Machine-learning estimates, not calculations

At the ML-r2SCAN+rVV10 level, a PrH2 (111) (Fm-3m)/CuGaSe2 (110) (I-42d) junction (remark: this method failed a lab check: work of separation) shows an ideal work of separation of 1.22 J/m2.
According to ML-r2SCAN+rVV10, a W (111) (Pm-3n)/PtSe2 (0001) (P-3m1) junction has an ideal work of separation of 2.75 J/m2.